# ML estimates for materials that may not exist (not first-principles results)

| compound | method | closest atomic contact across the interface [angstrom] |
|---|---|---|
| cubic SrHg(110)/cubic BaSnO₃(100) stack, coincidence cell 4 | ML-r2SCAN+rVV10 | 2.52 |
| Pm-3m SrHg(100) on Pca21 CoAsS(120) | ML-r2SCAN+rVV10 | 2.72 |
| cubic Ge(100)/tetragonal Nb₂₁S₈(100) stack | ML-r2SCAN+rVV10 | 2.53 |
| C2/m SrBi2O4(100) on Pmc21 ScAlN2(110) [wurtzite (10-10)], fit 3 | ML-r2SCAN+rVV10 | 1.86 |